Machine-learning estimates for real and hypothetical materials (not first-principles results):

[ML-r²SCAN] Y3Ir on amorphous Al2O3 with 4.5 O/nm² between them (remark: a learned potential made the glass): work of separation with slabs frozen at the interface geometry = 3.17 J/m2
[ML-r²SCAN] crystalline ZrAlN2/a-ZrO2 interface (remark: a learned potential made the glass): work of separation with slabs frozen at the interface geometry = 3.28 J/m2
[ML-r²SCAN] crystalline Mo3WN4/a-ZrO2 interface, interfacial oxygen 2 nm⁻² (remark: a learned potential made the glass): work of separation with slabs frozen at the interface geometry = 3.37 J/m2
[ML-r²SCAN] Ti3Ni/a-ZrO2 interface (remark: a learned potential made the glass): work of separation with slabs frozen at the interface geometry = 4.27 J/m2
[ML-r²SCAN] CrV/a-ZrO2 interface, interfacial oxygen 7 nm⁻² (remark: a learned potential made the glass): work of separation with slabs frozen at the interface geometry = 3.22 J/m2
[ML-r²SCAN] GaPd/a-Al2O3 interface (remark: a learned potential made the glass): work of separation with slabs frozen at the interface geometry = 0.76 J/m2
[ML-r²SCAN] largely disordered PtTi/a-Al2O3 interface, interfacial oxygen 4.5 nm⁻² (remark: a learned potential made the glass): work of separation with slabs frozen at the interface geometry = 3.17 J/m2
[ML-r²SCAN] V3Os/a-HfO2 interface (remark: a learned potential made the glass): work of separation with slabs frozen at the interface geometry = 3.30 J/m2
[ML-r²SCAN] crystalline Ti3Au/a-ZrO2 interface (remark: a learned potential made the glass): work of separation with slabs frozen at the interface geometry = 4.29 J/m2
[ML-r²SCAN] CrPt/a-Al2O3 interface (remark: a learned potential made the glass): work of separation with slabs frozen at the interface geometry = 1.95 J/m2
[ML-r²SCAN] Cr3Mn/a-HfO2 interface (remark: a learned potential made the glass): work of separation with slabs frozen at the interface geometry = 3.08 J/m2
[ML-r²SCAN] W3Co/a-ZrO2 interface (remark: a learned potential made the glass): work of separation with slabs frozen at the interface geometry = 3.15 J/m2